Estimates for ideal, clean interfaces

NbPd₃ (101) [I4/mmm]/SrPd₅ (101̄0) [P6/mmm] stack
functional: ML-predicted r²SCAN+rVV10
work of separation W_sep: 4.95 J/m2

Pd (110) [Fm3̄m]/Hf₃Al₃C₅ (0001) [P6₃/mmc] stack
functional: ML-predicted r²SCAN+rVV10
work of separation W_sep: 4.57 J/m2

Co₂MnSn (100) [Fm3̄m]/Sn (101) [I4₁/amd] stack
functional: ML-predicted r²SCAN+rVV10
work of separation W_sep: 3 J/m2

Hf₂Te (001) [C2/m]/PrPt₂ (100) [Fd3̄m] stack
functional: ML-predicted r²SCAN+rVV10
work of separation W_sep: 1.97 J/m2

AlTi₄N₃ (0001) [P6₃/mmc]/HfB₁₂ (110) [Fm3̄m] stack
functional: ML-predicted r²SCAN+rVV10
work of separation W_sep: 5.48 J/m2

Sn (100)/ScPO₄ (100) (zircon type) interface
functional: ML-predicted r²SCAN+rVV10
remark: this method failed a lab check: a work of adhesion's change between two substrates
work of separation W_sep: 0.4 J/m2

Fd-3m HfMo2(100) on I4/mmm TiAl3(101)
functional: ML-predicted r²SCAN+rVV10
work of separation W_sep: 4.18 J/m2

Ru₄Si₃ (001) [Pnma]/PbTiO₃ (100) [Pm3̄m] stack
functional: ML-predicted r²SCAN+rVV10
remark: this method failed a lab check: work of separation
work of separation W_sep: 1.76 J/m2

Pm-3m NiAl(110) on Pnma Sr3SiO(010)
functional: ML-predicted r²SCAN+rVV10
remark: this method failed a lab check: work of separation
work of separation W_sep: 1.29 J/m2

Cu₃Ge (001) [Pmmn]/Ta₂Se (001) [P4/nmm] stack
functional: ML-predicted r²SCAN+rVV10
work of separation W_sep: 0.79 J/m2

Im-3m Nb(110) on C2/m Sc2Si2O7(110)
functional: ML-predicted r²SCAN+rVV10
remark: this method failed a lab check: work of separation
work of separation W_sep: 1.58 J/m2

ZnAl₂Se₄ (100) [I4̄]/SrBi₂Ta₂O₉ (100) [Cmc2₁] stack
functional: ML-predicted r²SCAN+rVV10
work of separation W_sep: 1.05 J/m2

Ta₂O₅ (100) [C2/c]/NaBiO₃ (0001) [R3̄] stack
functional: ML-predicted r²SCAN+rVV10
work of separation W_sep: 0.43 J/m2

CoB (110) [Pnma]/SrZrO₃ (100) [Pm3̄m] stack
functional: ML-predicted r²SCAN+rVV10
remark: this method failed a lab check: work of separation
work of separation W_sep: 2.12 J/m2

Pd₂B (010) [Pnnm]/LaMg (110) [Pm3̄m] stack
functional: ML-predicted r²SCAN+rVV10
work of separation W_sep: 3.02 J/m2

Nb₂Se (001) [C2/m]/Ta₃Al₂C (100) [P4₁32] stack
functional: ML-predicted r²SCAN+rVV10
work of separation W_sep: 2.32 J/m2

P-3m1 Hf2N2S(0001) on R-3 In6WO12(12-3-1)
functional: ML-predicted r²SCAN+rVV10
work of separation W_sep: 2.48 J/m2

FePd (101) [P4/mmm]/CaPtO₃ (001) [Cmcm] stack
functional: ML-predicted r²SCAN+rVV10
remark: this method failed a lab check: work of separation
work of separation W_sep: 1.74 J/m2

NbAs (001) [I4₁md]/In (110) [I4/mmm] stack
functional: ML-predicted r²SCAN+rVV10
work of separation W_sep: 3.38 J/m2

Ti₃AlN (100) [Pm3̄m]/AgLaOS (102) [P4/nmm] stack
functional: ML-predicted r²SCAN+rVV10
remark: this method failed a lab check: work of separation
work of separation W_sep: 2.06 J/m2

TiSe₂ (0001) [P3̄m1]/ThN (100) [Fm3̄m] stack
functional: ML-predicted r²SCAN+rVV10
work of separation W_sep: 1.85 J/m2

Cu(111) on ZrC(110) (rock salt structure)
functional: ML-predicted r²SCAN+rVV10
remark: this method has passed no lab check, and failed one on pairs that react
work of separation W_sep: 3.37 J/m2

Ti₃InN (100) [Pm3̄m]/CaSe (100) [Fm3̄m] stack
functional: ML-predicted r²SCAN+rVV10
remark: this method failed a lab check: work of separation
work of separation W_sep: 1.31 J/m2

Ir₃Ge₇ (100) [Im3̄m]/Pd (100) [Fm3̄m] stack
functional: ML-predicted r²SCAN+rVV10
work of separation W_sep: 3.72 J/m2